Predictions of a model fitted to DFT for known or invented materials:

We ran ML-r2SCAN meta-GGA on Bi7ScPo6O24 [P1, #1] and found that its estimated bandgap is 2.7 eV.